Estimates for ideal, clean interfaces

formula; functional; remark; work of separation [J/m²]
Y₃Ge₅(001) [Fdd2] on a BaZnF₄(010) [Cmc2₁] substrate; surrogate r2SCAN+rVV10; this method failed a lab check: work of separation; 0.44
Ba(110) on AlN(11−20) (wurtzite structure); surrogate r2SCAN+rVV10; this method failed its lab check; 1.19
ZrN(100) [Fm3̄m] on a ZrSi₂(001) [Cmcm] substrate; surrogate r2SCAN+rVV10; -; 1.95
RuAl(100) [Pm3̄m] on a KErS₂(0001) [R3̄m] substrate; surrogate r2SCAN+rVV10; this method failed a lab check: work of separation; 0.64
P63/mmc Hf(10-10) on Pbcn W2C(010); surrogate r2SCAN+rVV10; -; 5.64
InTe(100) [Fm3̄m] on a LiZnN(100) [F4̄3m] substrate; surrogate r2SCAN+rVV10; this method failed a lab check: work of separation; 0.69
YMg(110) [Pm3̄m] on a Zr(101̄0) [P6₃/mmc] substrate; surrogate r2SCAN+rVV10; -; 2.48
SrIn₂P₂(0001) [P6₃/mmc] on a BaMg₂Bi₂(0001) [P3̄m1] substrate; surrogate r2SCAN+rVV10; -; 1
Zn(0001) [P6₃/mmc] on a ZnV₂O₆(001) [C2/m] substrate; surrogate r2SCAN+rVV10; this method failed a lab check: work of separation; 0.48
KMgF₃(100) [Pm3̄m] on a PtP₂(100) [Pa3̄] substrate; surrogate r2SCAN+rVV10; -; 0.46
FeCo(110) [Pm3̄m] on a TaN(101̄0) [P6̄2m] substrate; surrogate r2SCAN+rVV10; -; 4.13
Pd₄S(110) [P4̄2₁c] on a Zn₂PN₃(100) [Cmc2₁] substrate; surrogate r2SCAN+rVV10; this method failed a lab check: work of separation; 1.93
HfN(100) [Fm3̄m] on a Sb(0001) [R3̄m] substrate; surrogate r2SCAN+rVV10; -; 1.07
Mg₃Sb₂(011̄1) [P3̄m1] on a Ca₄As₂O(101) [I4/mmm] substrate; surrogate r2SCAN+rVV10; -; 1.07
V(110) [Im3̄m] on a BN(0001) [P6₃/mmc] substrate; surrogate r2SCAN+rVV10; this method failed a lab check: work of separation; 0.75
RuAl(110) [Pm3̄m] on a ZrO₂(111) [Fm3̄m] substrate; surrogate r2SCAN+rVV10; this method failed a lab check: work of separation; 1.52
Cu(110) [Fm3̄m] on a SrWO₄(001) [I4₁/a] substrate; surrogate r2SCAN+rVV10; this method failed a lab check: work of separation; 0.71
Fm-3m LaTe(100) on P4/nmm BaHI(001); surrogate r2SCAN+rVV10; this method failed a lab check: work of separation; 0.6
LaZn₅(0001) [P6/mmm] on a HfS₂(0001) [P3̄m1] substrate; surrogate r2SCAN+rVV10; this method failed a lab check: work of separation; 0.83
Pm-3m Ni3Si(111) on Im-3m Mo(110); surrogate r2SCAN+rVV10; -; 4.85
Ba₂ZnAs₂(010) [Ibam] on a Rb₂O(110) [Fm3̄m] substrate; surrogate r2SCAN+rVV10; -; 0.66
ZrW₂(111) [Fd3̄m] on a TiO₂(101) [P4₂/mnm] substrate; surrogate r2SCAN+rVV10; this method failed a lab check: work of separation; 3.33
LaCu₂(0001) [P6/mmm] on a Co₂Si(001) [Pnma] substrate; surrogate r2SCAN+rVV10; -; 3.26
NbPd₃(101) [I4/mmm] on a TaSb₂(001) [C2/m] substrate; surrogate r2SCAN+rVV10; -; 3.99